Surrogate-model predictions

| formula | symmetry | system | method | remark | result |
|---|---|---|---|---|---|
| hafnium dioxide | Pca2₁ | complex of a native Hf interstitial and interstitial Mn | ML-predicted DFT-HSE06 | shallow levels aren't counted | ε(3+/4+) − E_v 3.41 eV |
| hafnium orthosilicate | I4₁/amd | complex of a substitutional F impurity at the O site and interstitial K | ML-DFT-HSE06 | - | binding energy (Fermi level at the conduction band minimum, energy cost of separating the pair) 0.17 eV |
| zinc-blende SiGe | F4̄3m | complex of interstitial Cu and interstitial O, an ordered alloy | surrogate DFT-HSE06 | - | binding energy (Cuᵢ (q = +1) + Oᵢ (q = 0) -> (Cuᵢ–Oᵢ) (q = +1), energy cost of separating the pair) 0.33 eV |
| zinc-blende gallium(III) arsenide | F4̄3m | complex of a substitutional N impurity at the As site and a substitutional Re impurity at the Ga site | surrogate DFT-HSE06 | - | binding energy (N_As (q = 0) + Re_Ga (q = +1) -> (N_As–Re_Ga) (q = +1), energy cost of separating the pair) 0.17 eV |